Machine-learning estimates, not calculations

estimated r2SCAN+rVV10 run on cubic LaS(100)/tetragonal TiAl₃(112) junction finished: work of separation = 1.36 J/m2
estimated r2SCAN+rVV10 run on Im-3m W(100) on Pmn21 AgCu2PS4(010) (remark: this method failed a lab check: work of separation) finished: work of separation = 3.19 J/m2
estimated r2SCAN+rVV10 run on hexagonal Ta₂AlC(0001)/orthorhombic perovskite NaMgF₃(001) junction (remark: this method failed a lab check: work of separation) finished: work of separation = 1 J/m2
estimated r2SCAN+rVV10 run on IrO₂(110)–Li(110) interface (remark: this method has passed no lab check, and failed one on pairs that react) finished: work of separation = 3.49 J/m2
estimated r2SCAN+rVV10 run on P63/mmc Er(0001) on P3121 IrGe4(0001) finished: work of separation = 3.65 J/m2
estimated r2SCAN+rVV10 run on monoclinic Pt₆Si₅(001)/hexagonal MnSb(101̄1) junction finished: work of separation = 2.43 J/m2
estimated r2SCAN+rVV10 run on cubic Ir(110)/monoclinic Bi₂Se₃O₁₀(100) junction (remark: this method failed a lab check: work of separation) finished: work of separation = 1.81 J/m2
estimated r2SCAN+rVV10 run on tetragonal HgCdTe₂(100) [zincblende (110)]/orthorhombic AlTaO₄(010) junction finished: work of separation = 0.48 J/m2
estimated r2SCAN+rVV10 run on hexagonal Ti₂GaC(0001)/β-Zr₂N₂S(0001) junction (remark: this method failed a lab check: work of separation) finished: work of separation = 3.74 J/m2
estimated r2SCAN+rVV10 run on cubic Laves phase PrPt₂(111)/tetragonal Hf₂Ge(112) junction finished: work of separation = 3.94 J/m2
estimated r2SCAN+rVV10 run on pyrite-type PdSb₂(100)/bcc Nb(100) junction finished: work of separation = 2.91 J/m2
estimated r2SCAN+rVV10 run on F-43m BP(111)B on Fm-3m Rb2S(111) finished: work of separation = 0.56 J/m2
estimated r2SCAN+rVV10 run on orthorhombic Pd₂B(010)/orthorhombic BaSiO₃(001) junction (remark: this method failed a lab check: work of separation) finished: work of separation = 0.76 J/m2
estimated r2SCAN+rVV10 run on orthorhombic TlAgTe(001)/ε-GaSe(0001) junction finished: work of separation = 0.21 J/m2
estimated r2SCAN+rVV10 run on tetragonal MnPd(110)/cubic YH₂(110) junction finished: work of separation = 2.14 J/m2
estimated r2SCAN+rVV10 run on rock salt-type TaN(110)–Rh(001) interface (remark: this method has passed no lab check, and failed one on pairs that react) finished: work of separation = 5.23 J/m2
estimated r2SCAN+rVV10 run on BaWO₄(001)–Pd(001) interface (remark: this method failed a lab check: a work of adhesion's change between two substrates) finished: work of separation = 0.77 J/m2
estimated r2SCAN+rVV10 run on rock-salt NdTe(100)/cubic AuZn(110) junction finished: work of separation = 1.35 J/m2
estimated r2SCAN+rVV10 run on Pm-3m NbIr3(111) on Fm-3m DyH2(111) finished: work of separation = 3.12 J/m2
estimated r2SCAN+rVV10 run on rhombohedral RbYS₂(101̄4)/rhombohedral SrZrN₂(101̄4) junction finished: work of separation = 0.64 J/m2
estimated r2SCAN+rVV10 run on C2/m CuAl(10-1) on I-42d CuAlS2(110) (remark: this method failed a lab check: work of separation) finished: work of separation = 1.03 J/m2
estimated r2SCAN+rVV10 run on R32 Ni3Se2(10-11) on Pnma Ir3Si4(100) finished: work of separation = 1.79 J/m2
estimated r2SCAN+rVV10 run on P42/mnm TaO2(100) on Fm-3m Pt(111) finished: work of separation = 2.37 J/m2
estimated r2SCAN+rVV10 run on I4/mmm Sr3Ti2O7(001) on I-42m Cu2HgSiTe4(001) finished: work of separation = 0.66 J/m2